Surrogate-model predictions for materials that may not exist.

Q: What does ML-r2SCAN with HSE06 band edges give for AlGaN2(0001) contacted by SnP3 (remark: this method failed a lab check)?
A: The electron barrier is 1.27 eV.

Task: estimate the ML-DFT (r2SCAN) result for monoclinic LaGd7Nb8O32 (space group No. 5).
Answer: formation energy -3.43 eV per atom